Estimates for ideal, clean interfaces

{"formula": "interface between Nb(110) and MoB2(10−14)", "xc": "estimated r²SCAN+rVV10", "remark": "this method has passed no lab check, and failed one on pairs that react", "separation work [J/m²]": 5.09}
{"formula": "monoclinic HfTe3(001)/α-Pt2Si(112) stack", "xc": "estimated r²SCAN+rVV10", "ideal work of separation (W_sep) [J/m²]": 0.93}
{"formula": "interface between Hf(0001) and Ta-terminated Ta2B(001)", "xc": "estimated r²SCAN+rVV10", "remark": "this method has passed no lab check, and failed one on pairs that react", "separation work [J/m²]": 4.14}
{"formula": "orthorhombic Ni3B(001)/orthorhombic InOF(100) stack", "xc": "estimated r²SCAN+rVV10", "remark": "this method failed a lab check: work of separation", "ideal work of separation (W_sep) [J/m²]": 2.25}
{"formula": "rhombohedral LiPb(11-20)/orthorhombic GaO2H(100) stack", "xc": "estimated r²SCAN+rVV10", "remark": "this method failed a lab check: work of separation", "ideal work of separation (W_sep) [J/m²]": 0.61}
{"formula": "cubic VN(100)/orthorhombic Ru5Si3(010) stack", "xc": "estimated r²SCAN+rVV10", "ideal work of separation (W_sep) [J/m²]": 2.01}
{"formula": "orthorhombic ZrPtGe(101)/tetragonal CoPt(100) stack", "xc": "estimated r²SCAN+rVV10", "ideal work of separation (W_sep) [J/m²]": 4.35}
{"formula": "tetragonal Zr3Ge(100)/cubic SrTl(100) stack", "xc": "estimated r²SCAN+rVV10", "ideal work of separation (W_sep) [J/m²]": 2.48}
{"formula": "tetragonal Hf3Si2(110)/hexagonal LiPd(0001) stack", "xc": "estimated r²SCAN+rVV10", "ideal work of separation (W_sep) [J/m²]": 4.32}
{"formula": "cubic IrP3(110)/cubic NaCl(110) stack", "xc": "estimated r²SCAN+rVV10", "ideal work of separation (W_sep) [J/m²]": 0.85}
{"formula": "hexagonal Be(0001)/CaFe2O4-type SrY2O4(001) stack", "xc": "estimated r²SCAN+rVV10", "remark": "this method failed a lab check: work of separation", "ideal work of separation (W_sep) [J/m²]": 1.55}
{"formula": "Pnma Nd2S3(101) on P-4m2 AlInAs2(112) [zincblende (110)]", "xc": "estimated r²SCAN+rVV10", "ideal work of separation (W_sep) [J/m²]": 0.56}